A fitted model's guesses for real and hypothetical materials

Q: What does ML-HSE06 give for BaLa(O2)2F [Cm]?
A: The estimated electronic band gap is 4.97 eV.

Task: estimate the ML-RPBE result for the (010) surface plane of La6RhGe2S14 [P1].
Answer: energy of hydrogen adsorption with the revised Perdew–Burke–Ernzerhof (RPBE) functional -0.03 eV

Task: estimate the ML-r²SCAN result for crystalline Fe/amorphous HfO2 (remark: a learned potential made the glass).
Answer: work of separation with slabs frozen at the interface geometry 2.09 J/m^2

Q: What does ML-r²SCAN+rVV10 give for CaMg2N2(10-11) with a ZnTe(110) overlayer, coincidence cell 4 (remark: this method failed a lab check)?
A: The work per unit area to separate the interface into two free surfaces is 0.45 J/m^2.

Task: estimate the ML-r²SCAN+rVV10 result for ML WSi2N4 on a PtTe2 electrode.
Answer: unrelaxed interfacial cleavage energy 0.28 J/m^2

Q: What does ML-r²SCAN give for LaRhP [P213]?
A: The estimated electronic band gap is 0.00 eV.

Task: estimate the ML model of a dielectric-dependent hybrid with spin–orbit coupling result for the Sr0.5Pb0.5Ti0.75Ge0.25O3/PbTiO3 interface, strained to NdGaO3 (001) (remark: this method failed a lab check).
Answer: conduction band offset Ec(PbTiO3) − Ec(Sr0.5Pb0.5Ti0.75Ge0.25O3) -0.16 eV

Task: estimate the ML-r²SCAN result for MoNi2B4 [Immm].
Answer: estimated electronic band gap 0.00 eV

Task: estimate the ML-HSE06 result for a nitrogen monovacancy (V(N)) in CaZrN2 [P63/mmc] (remark: further charges may be stable).
Answer: (-/0) CTL above the VBM 1.90 eV

Q: What does ML-r²SCAN give for the (010) surface plane of LiAuGe2Br6 [Cc]?
A: The ionisation energy is 6.74 eV.

Q: What does ML-r²SCAN give for Fe–B–P–C glass (52 at.% Fe, 11 at.% B, 22 at.% P and 15 at.% C) (remark: a learned potential made the glass)?
A: The volumetric mass density is 6.16 g cm⁻³.

Q: What does ML-r²SCAN give for amorphous SiO2/HfO2 with an oxide layer of 75% P and 25% Ag (remark: a learned potential made the glass; this method failed a lab check; the HfO2 is largely crystalline)?
A: The gate threshold voltage shift is -0.787 V.

Task: estimate the ML-r²SCAN+rVV10 result for CoAl(110) on ZrN(110) (rock salt structure) (remark: this method failed a lab check).
Answer: reversible work per unit area to separate the interface into two free surfaces 3.16 J/m^2

Q: What does ML-r²SCAN+rVV10 give for I4/mmm NbGa3(112) on Fm-3m KI(100) (remark: this method failed a lab check)?
A: The work per unit area to separate the interface into two free surfaces is 0.45 J/m^2.

Q: What does ML-r²SCAN give for TaB on AlAs(110)?
A: The areal energy density of the interface is 2.11 J/m^2.

Task: estimate the ML-r²SCAN result for Y12Ni6In [Im-3].
Answer: ωp 1.64 eV

Task: estimate the ML-r²SCAN result for the Pt5Ga3/Cd2SeTe(110) contact.
Answer: areal energy density of the interface 0.75 J/m^2

Q: What does ML-r²SCAN with HSE06 band edges give for a hydrogen interstitial defect (H(i)) in NdPS [Pnma] (in the growth that favours it most) (remark: further charges may be stable)?
A: The E_form (EF at midgap) is 0.98 eV.

Task: estimate the ML-r²SCAN result for CaLaZn11Pd3Au [I4/mmm].
Answer: estimated electronic band gap 0.00 eV

Task: estimate the ML-r²SCAN+rVV10 result for Cs2SBr4Cl2 [I4/mmm].
Answer: electron band mass 0.49 m_0

Q: What does ML-r²SCAN give for the Be/CdSe(000-1) contact?
A: The areal energy density of the interface is 1.28 J/m^2.

Task: estimate the ML-r²SCAN and r²SCAN+rVV10 result for Na3Y3TeS8 [P-1].
Answer: static k value 18.2

Q: What does ML-r²SCAN+U+rVV10 give for TiVCo7Cu14F48 [P-1]?
A: The bulk modulus B0 is 83 GPa.

Task: estimate the ML-r²SCAN result for Os7RhSi8 [R3].
Answer: bulk modulus B0 223 GPa

Q: What does ML-r²SCAN give for amorphous SiO2/HfO2 with a mixed-oxide dipole layer (50% Be, 50% Mg) (remark: a learned potential made the glass; this method failed a lab check; the HfO2 is largely crystalline)?
A: The gate threshold voltage shift is -0.148 V.

Task: estimate the ML-r²SCAN+rVV10 with HSE06 band edges result for ZnSe2(100) on ScAlN2(110) [wurtzite (10-10)], coincidence cell 2.
Answer: valence band offset Ev(ZnSe2) − Ev(ScAlN2) 1.38 eV

Q: What does ML-r²SCAN give for Ag5Cr3O12 [P-3m1]?
A: The ωp is 0.81 eV.

Q: What does ML-r²SCANh give for Li2TiTe3 [Cmc21]?
A: The formation energy per atom is -0.97 eV per atom.

Task: estimate the ML-r²SCAN result for amorphous Si68Y20Al12 oxynitride with 40% N (remark: a learned potential made the glass).
Answer: zero-frequency dielectric constant 9.3

Q: What does ML-r²SCAN give for the (010) surface plane of HfSnTe4 [Cmc21]?
A: The surface energy σ is 0.07 J/m^2.

Task: estimate the ML-r²SCAN result for Y2NiPt3Se4 [P-4m2].
Answer: ωp 2.70 eV

Task: estimate the ML-r²SCAN result for AlPt/amorphous Al2O3, interfacial oxygen 4.5 nm⁻² (remark: a learned potential made the glass).
Answer: work of separation with slabs frozen at the interface geometry 3.13 J/m^2